| compound | method | remark | result |
|---|---|---|---|
| Bi0.5La0.5ScO3/CaTiO3 heterojunction, pseudomorphic on BaSn0.5Ge0.5O3(001) | an ML model of a dielectric-dependent hybrid with spin–orbit coupling | this method failed a lab check | conduction band offset E_c(CaTiO3) − E_c(La0.5Bi0.5ScO3) -0.9 eV |
| β-In0.25Ga1.75O3/β-Al1.5In0.5O3 on β-Al0.5In0.5GaO3(001) | an ML model of a dielectric-dependent hybrid with spin–orbit coupling | this method failed a lab check | conduction band offset E_c(β-Al1.5In0.5O3) − E_c(β-In0.25Ga1.75O3) 0.9 eV |
| KTaO3/Ba0.5Sr0.5Zr0.5Sn0.5O3 heterojunction, pseudomorphic on KTaO3(001) | an ML model of a dielectric-dependent hybrid with spin–orbit coupling | this method failed a lab check | conduction band offset E_c(Ba0.5Sr0.5Zr0.5Sn0.5O3) − E_c(KTaO3) 2.7 eV |
| CaSnO3/Ca0.5Pb0.5SnO3 on BaHf0.75Ti0.25O3(001) | an ML model of a dielectric-dependent hybrid with spin–orbit coupling | this method failed a lab check | conduction band offset E_c(Ca0.5Pb0.5SnO3) − E_c(CaSnO3) 0.1 eV |
| PbSn0.25Zr0.75O3/BiScO3 heterojunction, pseudomorphic on BiScO3(001) | an ML model of a dielectric-dependent hybrid with spin–orbit coupling | this method failed a lab check | conduction band offset E_c(BiScO3) − E_c(PbZr0.75Sn0.25O3) 0.2 eV |
| β-Al0.5In0.25Ga1.25O3/β-Al1.25In0.25Ga0.5O3 heterojunction, pseudomorphic on β-Al0.5Ga1.5O3(001) | an ML model of a dielectric-dependent hybrid with spin–orbit coupling | this method failed a lab check | conduction band offset E_c(β-Al1.25In0.25Ga0.5O3) − E_c(β-Al0.5In0.25Ga1.25O3) 0.5 eV |
| KTaO3/SrSnO3 heterojunction, pseudomorphic on KNbO3(001) | an ML model of a dielectric-dependent hybrid with spin–orbit coupling | this method failed a lab check | conduction band offset E_c(SrSnO3) − E_c(KTaO3) 0.3 eV |
| KNbO3/Ba0.5Sr0.5Zr0.25Ti0.75O3 heterojunction, pseudomorphic on La0.5Y0.5ScO3(001) | an ML model of a dielectric-dependent hybrid with spin–orbit coupling | this method failed a lab check | conduction band offset E_c(Ba0.5Sr0.5Zr0.25Ti0.75O3) − E_c(KNbO3) 0.6 eV |